Machine-learning estimates, not calculations

compound	case	theory	remark	transition level for +2/+1 relative to the VBM [eV]
bixbyite In2O3	Be on In's site next to Si on In's site	ML-estimated HSE06	shallow levels aren't counted	0.89